Estimated by a model fitted to DFT

* cubic AlAs(110) covered by anti-ThCr2Si2-type Gd2BiO2(101): ML-r²SCAN+rVV10 (remark: this method failed a lab check: work of separation) work of separation (WoS) 0.95 J/m2
* cubic GeTe(111) covered by CsCl-type NdZn(110): ML-r²SCAN+rVV10 (remark: this method failed a lab check: work of separation) work of separation (WoS) 1.67 J/m2
* orthorhombic CaTiO3(010) covered by rock-salt HoS(100): ML-r²SCAN+rVV10 (remark: this method failed a lab check: work of separation) work of separation (WoS) 2.63 J/m2
* Sb(0001) bonded to rutile-type SiO2(110): ML-r²SCAN+rVV10 (remark: this method failed a lab check: a work of adhesion's change between two substrates) interfacial cleavage energy 0.34 J/m2